# Approximate values from a learned model for materials that may not exist (not calculations)

triclinic LaAlGeTe (P-1, #2)
functional: ML-r2SCAN+rVV10
ε″ (interband, 1.25 eV): 9.3

tetragonal Ta4GaSi (P4/nbm, #125)
functional: ML-r²SCAN
C33: 355 GPa